A fitted model's guesses for possibly hypothetical materials (not calculations):

formula  method  result
I4/m CsAgO(110)/Pnma ScAlO3(110) heterostructure  ML-r2SCAN+rVV10 with HSE06 band edges  band offset VBM(CsAgO) − VBM(ScAlO3) 0.9 eV
P-3m1 Li2CeN2(0001) on R-3m YOF(0001)  ML-r2SCAN+rVV10 with HSE06 band edges  band offset VBM(Li2CeN2) − VBM(YOF) 4.2 eV
P2_1/c La2SiO5(100)/F-43m GaAs(110) heterostructure  ML-r2SCAN+rVV10 with HSE06 band edges  band offset VBM(La2SiO5) − VBM(GaAs) -3.0 eV
P4/nbm BaAl2Te4(100)/Fm-3m CaF2(110) heterostructure  ML-r2SCAN+rVV10 with HSE06 band edges  band offset VBM(BaAl2Te4) − VBM(CaF2) 4.2 eV
Pnma LaAsTe(100) on Pnma SrIn2O4(001)  ML-r2SCAN+rVV10 with HSE06 band edges  band offset VBM(LaAsTe) − VBM(SrIn2O4) 3.5 eV
F-43m CdSe(110)/Ia-3 Mg3P2(110) heterostructure  ML-r2SCAN+rVV10 with HSE06 band edges  band offset VBM(CdSe) − VBM(Mg3P2) -0.1 eV
P-6m2 InSe(0001)/Fm-3m NaBr(100) heterostructure, coincidence cell 2  ML-r2SCAN+rVV10 with HSE06 band edges  band offset VBM(InSe) − VBM(NaBr) 1.3 eV
Amm2 BaTiO3(010)/Immm CsS(011) heterostructure  ML-r2SCAN+rVV10 with HSE06 band edges  band offset VBM(BaTiO3) − VBM(CsS) -1.8 eV